Estimated by a model fitted to DFT

We ran estimated r2SCAN+rVV10 on a film of Cu(111) on FeB-structured ZrSi(210) (remark: this method has passed no lab check, and failed one on pairs that react) and found that its ideal work of separation (W_sep) is 2.85 J/m^2.